A fitted model's guesses (not first-principles results):

crystal	space group	system	functional	E_vac − E_VBM [eV]
Cs2Ga4PO5F9	P-1	(001) surface plane, from the bulk band edges	ML-r2SCAN+rVV10	6.6